Estimates for ideal, clean interfaces

[ML-estimated r2SCAN+rVV10] Fm-3m PtIn2(111) grown on P3_121 BeF2(10-10) (remark: this method failed a lab check: work of separation): work of separation per unit area = 0.4 J/m²
[ML-estimated r2SCAN+rVV10] P42/mnm IrO2(101) on I-42d AgInSe2(101) (remark: this method failed a lab check: work of separation): work of separation per unit area = 1.1 J/m²
[ML-estimated r2SCAN+rVV10] Fd-3m YNi2(100) on R-3 BaSnF6(01-12) (remark: this method failed a lab check: work of separation): work of separation per unit area = 3.1 J/m²
[ML-estimated r2SCAN+rVV10] P63/mmc Co(0001) on Fm-3m Rb2O(111) (remark: this method failed a lab check: work of separation): work of separation per unit area = 0.7 J/m²
[ML-estimated r2SCAN+rVV10] Fm-3m La(111) grown on I4/mcm TiSb2(110): work of separation per unit area = 2.3 J/m²
[ML-estimated r2SCAN+rVV10] Im-3m Nb(110) grown on Pnma PtGe(011): work of separation per unit area = 3.4 J/m²
[ML-estimated r2SCAN+rVV10] Fm-3m Rb2TeCl6(111) grown on P6_3/mmc InSe(0001): work of separation per unit area = 0.2 J/m²
[ML-estimated r2SCAN+rVV10] P6/mmm LaCu2(10-11) on I4/mmm NbGa3(112): work of separation per unit area = 2.6 J/m²
[ML-estimated r2SCAN+rVV10] Pm-3m BaNbO3(100) grown on P4/mbm YB4(100): work of separation per unit area = 2.6 J/m²
[ML-estimated r2SCAN+rVV10] Pnma Ni2Ge(001) grown on Pnma GdAlO3(100) (remark: this method failed a lab check: work of separation): work of separation per unit area = 2 J/m²
[ML-estimated r2SCAN+rVV10] P6_3/mmc Ti2InN(0001) grown on Fm-3m CaTe(100) (remark: this method failed a lab check: work of separation): work of separation per unit area = 1.4 J/m²
[ML-estimated r2SCAN+rVV10] Im-3m Mo(110) grown on P-3m1 SiTe2(01-11): work of separation per unit area = 3.3 J/m²
[ML-estimated r2SCAN+rVV10] P-62m Pt2Ge(11-21) grown on P6_3/mmc MoSe2(0001) (remark: this method failed a lab check: work of separation): work of separation per unit area = 0.6 J/m²
[ML-estimated r2SCAN+rVV10] I4/mcm Mo5Si3(100) on Pm-3n V3Sn(100): work of separation per unit area = 4.7 J/m²
[ML-estimated r2SCAN+rVV10] R-3m Ba3As2O8(01-12) grown on Pnma LaCrO3(001): work of separation per unit area = 1.2 J/m²
[ML-estimated r2SCAN+rVV10] Im-3m Cs(110) grown on P-3m1 Ge2As2Te5(0001) (remark: this method failed a lab check: work of separation): work of separation per unit area = 0.8 J/m²